Estimated by a model fitted to DFT

compound, symmetry, case, theory, result
monoclinic hafnium(IV) oxide, -, In–P defect pair (In_Hf–P_Hf), surrogate hybrid DFT (HSE06), binding energy (positive if they attract) (In_Hf(-1) + P_Hf(-1) → In_Hf–P_Hf(-2)) 0.05 eV
zinc-blende SiGe, F-43m, "P on Si's site next to W on Si's site, an ordered alloy", estimated hybrid DFT (HSE06), binding energy (positive if they attract) (Fermi level at mid-gap) 0 eV
bixbyite In2O3, Ia-3, W on In's site next to interstitial K, estimated hybrid DFT (HSE06), binding energy (positive if they attract) (between neutral defects) -0.58 eV
α-quartz SiO2, P3221, Ga on O's site next to Sb on Si's site, ML-estimated hybrid DFT (HSE06), binding energy (positive if they attract) (Ga_O(-1) + Sb_Si(-1) → Ga_O–Sb_Si(-2)) 0.48 eV